Surrogate-model predictions

ML-estimated r2SCAN+rVV10 run on yttrium orthoaluminate (001) (orthorhombic perovskite structure)/nickel(001) interface (remark: this method failed a lab check: a work of adhesion's change between two substrates) finished: work of separation (WoS) = 1.76 J m-2
ML-estimated r2SCAN+rVV10 run on cubic holmium monosulfide (100)/hexagonal vanadium phosphide (10-10) finished: work of interfacial separation = 1.41 J m-2
ML-estimated r2SCAN+rVV10 run on R-3m PdCoO2(0001) on R-3 CaPtF6(11-20) (remark: this method failed a lab check: work of separation) finished: work of interfacial separation = 1.49 J m-2
ML-estimated r2SCAN+rVV10 run on cubic nickel disilicide (110)/orthorhombic cobalt monoboride (210) finished: work of interfacial separation = 3.45 J m-2
ML-estimated r2SCAN+rVV10 run on P4/nmm LaOCl(001) on R3m InSe(0001) finished: work of interfacial separation = 0.19 J m-2
ML-estimated r2SCAN+rVV10 run on orthorhombic FeAl6(001)/orthorhombic silver thiophosphate (010) (remark: this method failed a lab check: work of separation) finished: work of interfacial separation = 1.67 J m-2
ML-estimated r2SCAN+rVV10 run on trigonal titanium disulfide (0001)/tetragonal Th2N2Te(101) finished: work of interfacial separation = 0.91 J m-2
ML-estimated r2SCAN+rVV10 run on cubic Mo3Ga(100)/rhombohedral sodium lutetium sulfide (10-14) (remark: this method failed a lab check: work of separation) finished: work of interfacial separation = 1.32 J m-2
ML-estimated r2SCAN+rVV10 run on Fm-3m Ca(111) on Cmcm BaPd(010) finished: work of interfacial separation = 0.85 J m-2
ML-estimated r2SCAN+rVV10 run on orthorhombic zirconium monosilicide (010)/cubic ScPt(110) finished: work of interfacial separation = 2.54 J m-2
ML-estimated r2SCAN+rVV10 run on Fm-3m Cu(111) on Fm-3m PbF2(111) (remark: this method failed a lab check: work of separation) finished: work of interfacial separation = 0.66 J m-2
ML-estimated r2SCAN+rVV10 run on cubic YAg(110)/cubic HoTl(111) finished: work of interfacial separation = 1.93 J m-2
ML-estimated r2SCAN+rVV10 run on R-3m Y2C(10-14) on Fm-3m SrF2(111) (remark: this method failed a lab check: work of separation) finished: work of interfacial separation = 0.75 J m-2
ML-estimated r2SCAN+rVV10 run on cubic scandium monosulfide (100)/hafnium oxide (001) [Pbca] (remark: this method failed a lab check: work of separation) finished: work of interfacial separation = 1.67 J m-2
ML-estimated r2SCAN+rVV10 run on orthorhombic niobium monoboride (010)/orthorhombic Ba2ZnBi2(010) (remark: this method failed a lab check: work of separation) finished: work of interfacial separation = 1.55 J m-2
ML-estimated r2SCAN+rVV10 run on P3121 IrGe4(10-10) on Pmn21 Cu2MgSiSe4(010) (remark: this method failed a lab check: work of separation) finished: work of interfacial separation = 0.87 J m-2